Estimated by a model fitted to DFT

| crystal | functional | remark | work of separation [J/m²] |
|---|---|---|---|
| P63/mmc V2AlC(0001) on top of P6/mmm LaCu2(0001) | ML-predicted r2SCAN+rVV10 | - | 3.78 |
| Li(110)/rock salt-type ZrC(110) | ML-predicted r2SCAN+rVV10 | this method has passed no lab check, and failed one on pairs that react | 2.35 |
| Pm-3m ScAl3(110) on Im-3m W(110) | ML-predicted r2SCAN+rVV10 | - | 3.63 |
| Fm-3m GdSb(100) on top of Fm-3m SrS(100) | ML-predicted r2SCAN+rVV10 | this method failed a lab check: work of separation | 1.27 |
| Pm-3m LaPd3(110) on P4mm BaTiO3(100) | ML-predicted r2SCAN+rVV10 | this method failed a lab check: work of separation | 1.99 |
| I23 Bi12GeO20(100) on top of Pa-3 MgTe2(100) | ML-predicted r2SCAN+rVV10 | - | 0.7 |
| Pn-3m SiC2N4(100) on top of Fm-3m NaI(100) | ML-predicted r2SCAN+rVV10 | - | 0.35 |
| Fm-3m CaF2(110) on top of Immm Sr2PdO3(001) | ML-predicted r2SCAN+rVV10 | - | 1.36 |
| P4/mbm Hf3Si2(100) on top of P-31m Ta2N(11-2-1) | ML-predicted r2SCAN+rVV10 | - | 3.8 |
| Fm-3m NiSi2(110) on top of P63/mmc Ta3AlC2(0001) | ML-predicted r2SCAN+rVV10 | - | 4.15 |
| Al3Sc(111)/rock salt-type HfN(110) | ML-predicted r2SCAN+rVV10 | this method has passed no lab check, and failed one on pairs that react | 3.11 |
| Pmmn Cu3Al(100) on top of Cmcm NiB(010) | ML-predicted r2SCAN+rVV10 | - | 2.96 |
| P63/mmc TlInS2(0001) on top of F-43m GaP(111)B | ML-predicted r2SCAN+rVV10 | - | 0.45 |
| P-6m2 ZrTe(10-11) on top of Pnma GdGaO3(100) | ML-predicted r2SCAN+rVV10 | this method failed a lab check: work of separation | 1.92 |
| I41md TaP(103) on top of Fm-3m HoS(100) | ML-predicted r2SCAN+rVV10 | - | 1.5 |
| I4/mmm MoSi2(001) on top of P213 FeSi(100) | ML-predicted r2SCAN+rVV10 | this method failed a lab check: work of separation | 4.52 |
| Pm-3n Mo3Ge(100) on top of I4/mcm Nb5Si3(100) | ML-predicted r2SCAN+rVV10 | - | 4.49 |
| V(110)/orthorhombic perovskite-type LaGaO3(010) | ML-predicted r2SCAN+rVV10 | this method failed a lab check: a work of adhesion's change between two substrates | 4.13 |
| P4/mcc NbTe4(111) on top of Im-3m W(110) | ML-predicted r2SCAN+rVV10 | - | 2.58 |
| P-3m1 Co2AlSi2(01-11) on top of F-43m GaP(110) | ML-predicted r2SCAN+rVV10 | this method failed a lab check: work of separation | 1.51 |
| P-3m1 SrMg2N2(0001) on top of R-3 ScCl3(0001) | ML-predicted r2SCAN+rVV10 | - | 0.32 |
| P63/mmc V2GaC(0001) on top of I4/mmm Y2BiO2(001) | ML-predicted r2SCAN+rVV10 | - | 2.99 |
| Fm-3m Pd(100) on top of Pnma PbCl2(001) | ML-predicted r2SCAN+rVV10 | this method failed a lab check: work of separation | 1.02 |
| RuAl(110) on Li2O(111) (antifluorite structure) | ML-predicted r2SCAN+rVV10 | this method failed a lab check: a work of adhesion's change between two substrates | 0.72 |